Machine-learning estimates, not calculations

tetragonal Ba2OTe(001) on a rhombohedral BaSnF6(01-12) substrate by ML-estimated r2SCAN+rVV10 → interfacial work of separation 0.4 J m⁻²
Ccce AuSn4(010) on Fm-3m Yb(111) by ML-estimated r2SCAN+rVV10 → interfacial work of separation 2 J m⁻²
tetragonal PdHg(101) on a tetragonal NbP(001) substrate by ML-estimated r2SCAN+rVV10 → interfacial work of separation 3.2 J m⁻²
3C-Ag(110) on a trigonal GaAsO4(01-12) substrate by ML-estimated r2SCAN+rVV10 (remark: this method failed a lab check: work of separation) → interfacial work of separation 1 J m⁻²
hexagonal Sr(0001) on a cubic Si(110) substrate by ML-estimated r2SCAN+rVV10 (remark: this method failed a lab check: work of separation) → interfacial work of separation 2.1 J m⁻²
body-centered cubic Ra(100) on a B2 NdHg(110) substrate by ML-estimated r2SCAN+rVV10 → interfacial work of separation 1 J m⁻²
B2 TmTl(111) on a hexagonal Ru(10-11) substrate by ML-estimated r2SCAN+rVV10 → interfacial work of separation 3.5 J m⁻²
orthorhombic Zn2SnO4(001) [spinel (100)] on a cubic perovskite KMgH3(100) substrate by ML-estimated r2SCAN+rVV10 → interfacial work of separation 1 J m⁻²